formula & symmetry & case & functional & remark & result \\
\hline
Al$_3$GaO$_8$Th & I4mm, #107 & - & ML-r²SCAN & - & low-frequency dielectric constant 15.3 \\
Pt$_3$S$_8$Ta$_2$ & Pbam, #55 & Ta interstitial (Ta$_\text{i}$), in the growth that favours it most & ML-r2SCAN with HSE06 band edges & further charges may be stable & E$_{form}$ (E$_F$ at midgap) 3.26 eV \\
bcc tungsten & - & dilute limit of Co doping & ML-r²SCAN & - & solution enthalpy referenced to the pure solute element 1.19 eV \\
B$_2$GaO$_7$Sb & Imma, #74 & - & ML-r²SCAN & - & ε$_{inf}$ 3.47 \\